Machine-learning estimates for known or invented materials (not simulated directly).

We ran ML-DFT (r2SCAN) on a neutral O vacancy in C10H14LiN5O3 in P-1 (O-rich) and found that its E_form is 2.88 eV. When a neutral Ge vacancy in Mg3Au8Ge3 in Pnnm (Ge-rich) is calculated with ML-DFT (r2SCAN), the E_form is 0.40 eV. We ran ML-r2SCAN+rVV10 on a neutral selenium monovacancy (V_Se) in Bi2Sc2Se5 in P-3m1 (Se-rich regime) and found that its E_form is 2.27 eV. We ran ML-r2SCAN+rVV10 on a neutral Se vacancy in Sn2GeTe3Se9 in P21/c (Se-rich) and found that its E_form is 0.73 eV. We ran ML-DFT (r2SCAN) on a neutral nitrogen monovacancy (V_N) in MgBe2N2 in P-3m1 (N-rich regime) and found that its E_form is 6.37 eV. When a neutral tantalum monovacancy (V_Ta) in NiTa2O6 in P-1 (Ta-rich regime) is calculated with ML-r2SCAN+U, the E_form is 15.04 eV. When a neutral O vacancy in FeGa5B3As8O32(AsO4) in C2 (O-rich) is calculated with ML-r2SCAN+U, the E_form is 2.43 eV. We ran ML-DFT (r2SCAN) on a neutral palladium monovacancy (V_Pd) in Pd3In2 in P63/mmc (Pd-rich regime) and found that its E_form is 1.15 eV.